Machine-learning estimates, not calculations

* monoclinic ZrO2 (P21/c), Ba on Zr's site next to In on Zr's site: ML-estimated HSE06 complex binding energy for Ba_Zr[0] + In_Zr[-] -> (Ba_Zr-In_Zr)[-] (isolated defects minus complex) 0.82 eV